Formula & Symmetry & Case & Functional & Remark & Result \\
\hline
Cr1 Na1 S4 Sn1 & Pm, #6 & - & ML-r²SCAN & without LO-TO splitting & highest optical phonon frequency at Γ 361 1/cm \\
ML GaSe/NiSi$_{2}$ (110) & - & - & ML-r2SCAN+rVV10 & - & work per unit area to rigidly separate the interface 0.33 J/m^2 \\
Ga1 Pd1 Sc1 & P$\bar{6}$2m, #189 & - & ML-r²SCAN & - & intrinsic resistivity at 300 K 53 μΩ·cm \\
W$_{2}$N (ditungsten nitride) & P$\bar{3}$1m, #162 & (11$\bar{2}$2) facet & ML-r²SCAN & - & E$_{vac}$ − E$_{F}$ 4.42 eV \\
Co2 Ga3 Mg1 & Cmcm, #63 & (110) facet & ML-r2SCAN+rVV10 & - & E$_{vac}$ − E$_{F}$ 4.07 eV \\
MoSc on amorphous Al2O3 & - & - & ML-r²SCAN & a learned potential made the glass & unrelaxed W$_{ad}$ 3.77 J/m^2 \\
C24H30Cd2N2O10 & P-1 & - & ML-r2SCAN+rVV10 & - & formation energy -0.41 eV per atom \\
B2 C6 Sr1 & Fmm2, #42 & - & ML-r²SCAN & - & ion-clamped dielectric constant 10.4 \\
Ga$_{0.625}$In$_{0.375}$N–ZnO heterointerface on a (10$\bar{1}$0) GaN substrate & - & - & ML-HSE06 + spin-orbit coupling & this method failed a lab check & ΔE$_{c}$ (ZnO relative to In$_{0.375}$Ga$_{0.625}$N) 0.50 eV \\
Cd1 Te2 Zn1 & Cm, #8 & Fe$_{\mathrm{Zn}}$ & ML-r2SCAN+rVV10 with HSE06 band edges & further charges may be stable & (0/-1) defect level above the top of the valence band 1.63 eV \\
Na3Li2GeO6 & C2/m & - & ML-HSE06 & - & predicted band gap 1.93 eV \\
amorphous As30Si23Te15S32 & - & - & ML-r2SCAN+D3 & a learned potential made the glass & predicted bandgap without tail states 1.75 eV \\
As4 Cu2 Mg2 Sr3 & P$\bar{3}$m1, #164 & C$_{\mathrm{As}}$ & ML-DD-RSH-CAM & further charges may be stable & (0/-1) defect level above the top of the valence band 0.02 eV \\
Fm-3m Pt(100) on P-3m1 MgCl2(0001) & - & - & ML-r2SCAN+rVV10 with HSE06 band edges & this method failed a lab check & n-type Schottky barrier 3.05 eV \\
Au24 Cr8 Ge3 Zr9 & Aea2, #41 & (010) facet & ML-PBEsol & - & E$_{vac}$ − E$_{F}$ 4.64 eV \\
Sc (0001) deposited on brookite-structured TiO$_{2}$ (001) & - & - & ML-r2SCAN+rVV10 & this method failed a lab check & W$_{sep}$ 3.37 J/m^2 \\
P (phosphorus) & I4$_{1}$/amd, #141 & isolated Zr solute atom & ML-r²SCAN & - & ΔH$_{sol}$ (elemental solute reference) -1.62 eV \\
SnMgNbF6 & P312 & - & ML-HSE06 & - & predicted band gap 2.33 eV \\
a-Sr$_{0.6}$Si$_{0.4}$O$_{1.02}$N$_{0.25}$ in contact with Si & - & - & ML-r2SCAN with hybrid band edges & a learned potential made the glass; this method failed a lab check & electron tunneling barrier 1.48 eV \\
Al2 La2 Mn4 O11 & P2$_{1}$, #4 & - & ML-r2SCAN+U & - & effective hole mass 4.1 mₑ \\
Ge1 O8 P2 Sn1 & C2/m, #12 & - & ML-HSE06 & - & ion-clamped dielectric constant 3.26 \\
β-Al1.5Ga0.5O3/β-Al1.25Ga0.75O3 on β-Al0.25In0.25Ga1.5O3(010) & - & - & an ML model of a dielectric-dependent hybrid + spin-orbit coupling & this method failed a lab check & ΔE$_{c}$ (β-Al$_{1.25}$Ga$_{0.75}$O$_{3}$ relative to β-Al$_{1.5}$Ga$_{0.5}$O$_{3}$) -0.18 eV \\
As1 Ba2 Ge2 P3 & C2, #5 & (100) facet, from the bulk band edges & ML-HSE06 & - & ionization potential 4.51 eV \\
Ni$_{47}$Co$_{42}$Y$_{11}$ glass & - & - & ML-r²SCAN & a learned potential made the glass; the modulus is about 15% above a fully relaxed glass's & modulus of elasticity 116 GPa \\
Ni(001) on N-ended Ta2N(11−21) (ε-Fe2N structure) & - & - & ML-r2SCAN+rVV10 & this method failed a lab check & W$_{sep}$ 3.36 J/m^2 \\
C2 O2 W3 & R$\bar{3}$m, #166 & (0001) facet & ML-RPBE & - & C adsorption energy (RPBE) 4.21 eV \\
Ga$_{0.125}$In$_{0.875}$As–In$_{0.9375}$Ga$_{0.0625}$As$_{0.1875}$P$_{0.8125}$ heterointerface on a (001) In$_{0.375}$Ga$_{0.625}$As substrate & - & - & ML-HSE06 + spin-orbit coupling & this method failed a lab check & ΔE$_{v}$ (In$_{0.875}$Ga$_{0.125}$As relative to In$_{0.9375}$Ga$_{0.0625}$As$_{0.1875}$P$_{0.8125}$) 0.45 eV \\
C6 Co1 O6 Pt1 & Fm$\bar{3}$m, #225 & - & ML-r²SCAN & - & conduction-band effective mass 4.3 mₑ \\
Hf3BN2 & Immm & (010) surface & an ML model of the study of adsorption in HSE06 (starting from r2SCAN's structures) & - & adsorption energy E$_{ads}$ of C at the HSE06 level 1.96 eV \\
Al2 H8 Ra1 & R$\bar{3}$m, #166 & (10$\bar{1}$4) facet & ML-r²SCAN & - & γ$_{surf}$ 0.20 J/m^2 \\
Cu3 Nb1 S1 Te3 & Ibca, #73 & - & ML-r²SCAN & - & ε$_{s}$ 9.1 \\
Pa-3 RuTe2(100) on Fd-3m Si(100), fit 2 & - & - & ML-r2SCAN+rVV10 & this method failed a lab check & W$_{sep}$ 1.76 J/m^2 \\